Estimates for ideal, clean interfaces

At the ML-r2SCAN+rVV10 level, cubic Ir (111)/cubic Mo3Ga (111) shows a W_sep of 5.1 J m-2. At the ML-r2SCAN+rVV10 level, Pm-3m Pd3Sn(110) on P6/mmm SrAg5(0001) shows a W_sep of 2.7 J m-2.